Learned estimates of DFT results for known or invented materials (not simulated directly):

antiperovskite La₃PbC by ML-DFT-r2SCAN (remark: without LO-TO splitting) => highest Γ-point phonon frequency 264 1/cm